Estimated by a model fitted to DFT

- KMgF<sub>3</sub>(110) on a Sm<sub>2</sub>O<sub>2</sub>S(01-11) substrate: ML-predicted r²SCAN+rVV10 work of separation per unit area 0.9 J/m^2
- YPd<sub>3</sub>(110) on a Ni<sub>3</sub>S<sub>2</sub>(10-11) substrate: ML-predicted r²SCAN+rVV10 work of separation per unit area 2.23 J/m^2
- TmTl(100) on a SrNb<sub>4</sub>O<sub>6</sub>(001) substrate: ML-predicted r²SCAN+rVV10 work of separation per unit area 2.26 J/m^2
- GaP(100) on a rhombohedral MoS<sub>2</sub>(0001) substrate: ML-predicted r²SCAN+rVV10 work of separation per unit area 0.3 J/m^2
- KrF<sub>2</sub>(101) on a La<sub>2</sub>O<sub>2</sub>S(01-11) substrate: ML-predicted r²SCAN+rVV10 work of separation per unit area 1.28 J/m^2
- Pd(111) on a N-ended Ti<sub>3</sub>AlN(111) substrate: ML-predicted r²SCAN+rVV10 (remark: this method has passed no lab check, and failed one on pairs that react) interface separation energy 3.72 J/m^2
- CuAl<sub>2</sub>(110) on a monoclinic MoO<sub>2</sub>(010) substrate: ML-predicted r²SCAN+rVV10 work of separation per unit area 2.35 J/m^2
- Im-3m Na(110) on Pnnm Zr2Se(100): ML-predicted r²SCAN+rVV10 work of separation per unit area 0.86 J/m^2
- ScAlCO(01-12) on a BaS<sub>3</sub>(001) substrate: ML-predicted r²SCAN+rVV10 work of separation per unit area 1.32 J/m^2
- Ni<sub>3</sub>Si(110) on an AlPO<sub>4</sub>(0001) substrate: ML-predicted r²SCAN+rVV10 (remark: this method failed a lab check: work of separation) work of separation per unit area 1.98 J/m^2
- ZrMo<sub>2</sub>(100) on a PrCd(100) substrate: ML-predicted r²SCAN+rVV10 work of separation per unit area 3.35 J/m^2
- R32 Ni3S2(10-11) on Cmcm NbB(010): ML-predicted r²SCAN+rVV10 work of separation per unit area 3.47 J/m^2
- YPd<sub>3</sub>(110) on a Ru(0001) substrate: ML-predicted r²SCAN+rVV10 work of separation per unit area 3.56 J/m^2
- MnPd(110) on a Pt<sub>2</sub>Te<sub>3</sub>(0001) substrate: ML-predicted r²SCAN+rVV10 work of separation per unit area 1.4 J/m^2
- Pm-3n Nb3Au(110) on P4/mbm KAlF4(001): ML-predicted r²SCAN+rVV10 (remark: this method failed a lab check: work of separation) work of separation per unit area 0.35 J/m^2
- Hf<sub>5</sub>Te<sub>4</sub>(100) on a Nb<sub>5</sub>Ge<sub>3</sub>(101) substrate: ML-predicted r²SCAN+rVV10 work of separation per unit area 1.72 J/m^2
- P4/mmm PdHg(101) on Pmn21 AgCu2PS4(010): ML-predicted r²SCAN+rVV10 (remark: this method failed a lab check: work of separation) work of separation per unit area 0.84 J/m^2
- Mg(0001) on a Cr(110) substrate: ML-predicted r²SCAN+rVV10 work of separation per unit area 2.55 J/m^2
- GaAs(111)B on a CaF<sub>2</sub>(111) substrate: ML-predicted r²SCAN+rVV10 work of separation per unit area 0.42 J/m^2
- MgGeN<sub>2</sub>(010) on a Cu<sub>2</sub>ZnSnS<sub>4</sub>(001) substrate: ML-predicted r²SCAN+rVV10 work of separation per unit area 1.36 J/m^2
- PtSi(101) on a HfB<sub>2</sub>(11-20) substrate: ML-predicted r²SCAN+rVV10 work of separation per unit area 3.59 J/m^2
- Mg(10-10) on a 6H SiC(10-10) substrate: ML-predicted r²SCAN+rVV10 (remark: this method failed a lab check: work of separation) work of separation per unit area 2.92 J/m^2
- LiPb(11-20) on a GaGeTe(0001) substrate: ML-predicted r²SCAN+rVV10 (remark: this method failed a lab check: work of separation) work of separation per unit area 0.34 J/m^2
- SrSn(001) on a RbN<sub>3</sub>(100) substrate: ML-predicted r²SCAN+rVV10 (remark: this method failed a lab check: work of separation) work of separation per unit area 0.62 J/m^2